Surrogate-model predictions

| Compound | Method | Work of separation per unit area [J m⁻²] |
|---|---|---|
| hexagonal V<sub>2</sub>AlC(10-10) on a hexagonal AuSn(10-11) substrate | ML-r2SCAN+rVV10 | 1.66 |
| Cmce CoGe2(110) on P4/nmm CuMnAs(100) | ML-r2SCAN+rVV10 | 2.56 |